Predictions of a model fitted to DFT for possibly hypothetical materials (not first-principles results)

Within ML-DFT-r2SCAN, the (11-2) surface of Al4GaNi11 (C2/m, #12) is found to have an E_ads(C) from r2SCAN of 2.14 eV.